Estimates, from a fitted model

# ML-estimated thermal conductivity [W/(m K)]; ML-estimated volume per atom [Å³]
AgSe: 2.35 22.7
Ce0.19Y0.81: 9.0 33.2
Al3In2Ga2P7: 11.0 21.7
GaGeTe3: 1.04 29.8
ZrI4: 0.75 41.2
AgTl2H3: 14.4 16.68
Mg2Mn2Fe8Ge7: 3.78 13.79
K2NaYbF6: 2.18 16.12
Mn3Ge2Te6: 1.60 27.6
LiCrSe2: 1.75 18.20
Ca2.97Fe0.03Co2Si3O12H0.28: 4.55 10.87
Ba3CuOsO6: 1.59 15.65
Mg(NaO)2: 7.6 12.57
In8Sn3Ge: 23.9 26.6
ZnPd2O5: 8.1 11.48
Eu2Lu2La2Ge6O21: 3.08 13.74
CaRh0.0125Co0.6115Ni1.266As2: 15.8 16.66
C2O: 12.3 13.21
PrAl2Se4: 1.19 25.3
Yb1.39Sc0.61Si2O7 [#12]: 4.02 12.23
Ag3SnAs7: 0.96 22.3
La3Mn0.03Ni0.97AlS7: 1.34 22.4
Sn0.8Al0.2S: 0.96 24.3
Ge2Ir: 18.0 16.71
Ge0.9Cu0.1: 21.1 19.49
Nb3CdS6: 2.62 20.1
Ge3Ir4: 7.6 15.07
Se0.9S0.1: 1.08 27.1
Ca4AlSbO: 1.32 24.4
CeAsSe2O: 0.87 22.0
ZnAsSe3: 1.29 24.2
Ca0.71Eu0.29ZrO3: 2.59 13.10